Values estimated by a neural network for real and hypothetical materials (not calculations)

Task: estimate the ML model of the study of a defect (r2SCAN, against HSE06's band edges) result for F on O's site in BiAlWO6 in P3 (remark: further charges may be stable).
Answer: ΔH<sub>f</sub> of the defect at E<sub>F</sub> = E<sub>VBM</sub> + E<sub>g</sub>/2 in its most favorable growth limit -0.2 eV

Q: What does ML-r2SCAN with HSE06 band edges give for a K<sub>Ba</sub> center in As1 B2 Ba6 O6 P1 in #59 (in the growth limit that most favours this defect) (remark: further charges may be stable)?
A: The energy of defect formation with the Fermi level at the gap centre is -0.2 eV.

Task: estimate the ML-r2SCAN with HSE06 band edges result for a H<sub>i</sub> center in Ba1 Mo4 O16 P2 in #121 (in the growth limit that most favours this defect) (remark: further charges may be stable).
Answer: energy of defect formation with the Fermi level at the gap centre 1.1 eV

Task: estimate the ML-r2SCAN with HSE06 band edges result for a Fe<sub>Rh</sub> center in La1 O6 Pb1 Rh1 Ti1 in #7 (in the growth limit that most favours this defect) (remark: further charges may be stable).
Answer: energy of defect formation with the Fermi level at the gap centre 0.2 eV

Task: estimate the ML-r2SCAN+rVV10 with HSE06 band edges result for interstitial O in SiMo2O8 in C2/m (in the growth that favours it most) (remark: further charges may be stable).
Answer: energy of defect formation with the Fermi level at the gap centre 2.4 eV

Task: estimate the ML-r2SCAN with HSE06 band edges result for a Cl<sub>O</sub> center in Ca1 Ge1 O3 in #2 (in the growth limit that most favours this defect) (remark: further charges may be stable).
Answer: energy of defect formation with the Fermi level at the gap centre 1.1 eV

Q: What does ML-r2SCAN with HSE06 band edges give for a F<sub>O</sub> center in Al3 O6 Sc1 in #148 (in the growth limit that most favours this defect) (remark: further charges may be stable)?
A: The energy of defect formation with the Fermi level at the gap centre is -0.4 eV.

Q: What does ML-r2SCAN with HSE06 band edges give for Se vacancy in ZnHg2Se3 in Cc (in the growth that favours it most) (remark: further charges may be stable)?
A: The energy of defect formation with the Fermi level at the gap centre is 0.7 eV.

Q: What does ML-r2SCAN with HSE06 band edges give for a Se<sub>i</sub> center in As1 Ga1 Se1 Si1 in #164 (in the growth limit that most favours this defect) (remark: further charges may be stable)?
A: The energy of defect formation with the Fermi level at the gap centre is 2.2 eV.

Q: What does ML-r2SCAN with HSE06 band edges give for Li on Sr's site in SrWO4 in P4/nbm (in the growth that favours it most) (remark: further charges may be stable)?
A: The energy of defect formation with the Fermi level at the gap centre is 1.0 eV.

Q: What does ML-r2SCAN with HSE06 band edges give for a Te<sub>Sb</sub> center in Sb2 Se5 in #9 (in the growth limit that most favours this defect) (remark: further charges may be stable)?
A: The energy of defect formation with the Fermi level at the gap centre is 0.5 eV.

Q: What does ML-r2SCAN with HSE06 band edges give for a N<sub>O</sub> center in La3 O3 Sb1 in #12 (in the growth limit that most favours this defect) (remark: further charges may be stable)?
A: The energy of defect formation with the Fermi level at the gap centre is -0.6 eV.

Q: What does ML-r2SCAN with HSE06 band edges give for a F<sub>O</sub> center in ordered Sr<sub>0.2</sub>Ca<sub>0.8</sub>O in #12 (in the growth limit that most favours this defect) (remark: further charges may be stable)?
A: The energy of defect formation with the Fermi level at the gap centre is -0.9 eV.

Task: estimate the ML-r2SCAN with HSE06 band edges result for Sm vacancy in Sm3BiO6 in Ia-3 (in the growth that favours it most) (remark: further charges may be stable).
Answer: energy of defect formation with the Fermi level at the gap centre 0.1 eV

Task: estimate the ML-r2SCAN+rVV10 with HSE06 band edges result for a C<sub>S</sub> center in ordered CdTe<sub>0.75</sub>S<sub>0.25</sub> in #25 (in the growth limit that most favours this defect) (remark: further charges may be stable).
Answer: energy of defect formation with the Fermi level at the gap centre 4.2 eV

Q: What does ML-r2SCAN with HSE06 band edges give for a Li<sub>Sr</sub> center in B6 Hf1 O18 Sr7 in #148 (in the growth limit that most favours this defect) (remark: further charges may be stable)?
A: The energy of defect formation with the Fermi level at the gap centre is 0.2 eV.

Task: estimate the ML-r2SCAN+rVV10 with HSE06 band edges result for a Rh<sub>Cd</sub> center in Cd1 Si1 Te4 Zn1 in #82 (in the growth limit that most favours this defect) (remark: further charges may be stable).
Answer: energy of defect formation with the Fermi level at the gap centre 1.6 eV

Q: What does an ML model of the study of a defect (r2SCAN+rVV10, against HSE06's band edges) give for a Si<sub>N</sub> center in N2 S4 in #102 (remark: further charges may be stable)?
A: The ΔH<sub>f</sub> of the defect at E<sub>F</sub> = E<sub>VBM</sub> + E<sub>g</sub>/2 in its most favorable growth limit is 3.9 eV.

Task: estimate the ML-r2SCAN with HSE06 band edges result for a v<sub>I</sub> center in Ac1 I1 K2 O6 in #225 (in the growth limit that most favours this defect) (remark: further charges may be stable).
Answer: energy of defect formation with the Fermi level at the gap centre 7.3 eV

Task: estimate the ML model of the study of a defect (r2SCAN+rVV10, against HSE06's band edges) result for interstitial H in Ge2P2Se5 in P-3m1 (remark: further charges may be stable).
Answer: ΔH<sub>f</sub> of the defect at E<sub>F</sub> = E<sub>VBM</sub> + E<sub>g</sub>/2 in its most favorable growth limit 1.0 eV

Task: estimate the ML-r2SCAN with HSE06 band edges result for a Sn<sub>Ga</sub> center in As26 Ga27 N1 in #1 (in the growth limit that most favours this defect) (remark: further charges may be stable).
Answer: energy of defect formation with the Fermi level at the gap centre 0.4 eV

Task: estimate the ML-r2SCAN+rVV10 with HSE06 band edges result for a Pb<sub>Bi</sub> center in ordered Bi<sub>2</sub>Se<sub>1.5</sub>S<sub>1.5</sub> in #26 (in the growth limit that most favours this defect) (remark: further charges may be stable).
Answer: energy of defect formation with the Fermi level at the gap centre 0.3 eV

Task: estimate the ML-r2SCAN with HSE06 band edges result for a Zr<sub>i</sub> center in N2 Sr1 Zr1 in #166 (in the growth limit that most favours this defect) (remark: further charges may be stable).
Answer: energy of defect formation with the Fermi level at the gap centre 2.7 eV

Task: estimate the ML-r2SCAN with HSE06 band edges result for a Te<sub>I</sub> center in Ba2 Ca1 I2 O2 in #139 (in the growth limit that most favours this defect) (remark: further charges may be stable).
Answer: energy of defect formation with the Fermi level at the gap centre 0.3 eV

Q: What does ML-r2SCAN with HSE06 band edges give for an Al<sub>Zn</sub> center in Ag1 Ga1 Se4 Zn2 in #121 (in the growth limit that most favours this defect) (remark: further charges may be stable)?
A: The energy of defect formation with the Fermi level at the gap centre is 0.2 eV.

Q: What does ML-r2SCAN with HSE06 band edges give for an O<sub>i</sub> center in Ge1 O6 S2 in #14 (in the growth limit that most favours this defect) (remark: further charges may be stable)?
A: The energy of defect formation with the Fermi level at the gap centre is 2.2 eV.

Task: estimate the ML-r2SCAN with HSE06 band edges result for interstitial H in Zn2GeSiN4 in I-4 (in the growth that favours it most) (remark: further charges may be stable).
Answer: energy of defect formation with the Fermi level at the gap centre 1.5 eV

Q: What does ML-r2SCAN+rVV10 with HSE06 band edges give for a Cl<sub>S</sub> center in In2 S4 Sr1 in #70 (in the growth limit that most favours this defect) (remark: further charges may be stable)?
A: The energy of defect formation with the Fermi level at the gap centre is 0.5 eV.

Task: estimate the ML-r2SCAN with HSE06 band edges result for a S<sub>O</sub> center in Ge1 O6 Se2 in #205 (in the growth limit that most favours this defect) (remark: further charges may be stable).
Answer: energy of defect formation with the Fermi level at the gap centre 3.2 eV

Q: What does ML-r2SCAN with HSE06 band edges give for an Er<sub>Li</sub> center in Li1 Nb1 O3 in #161 (in the growth limit that most favours this defect) (remark: further charges may be stable)?
A: The energy of defect formation with the Fermi level at the gap centre is -2.0 eV.

Q: What does ML-r2SCAN with HSE06 band edges give for a v<sub>S</sub> center in ordered CuGaSe<sub>1.5</sub>S<sub>0.5</sub> in #5 (in the growth limit that most favours this defect) (remark: further charges may be stable)?
A: The energy of defect formation with the Fermi level at the gap centre is 1.7 eV.

Task: estimate the ML-r2SCAN+rVV10 with HSE06 band edges result for a Co<sub>Cu</sub> center in Cu3 In3 O2 Te4 in #1 (in the growth limit that most favours this defect) (remark: further charges may be stable).
Answer: energy of defect formation with the Fermi level at the gap centre 0.6 eV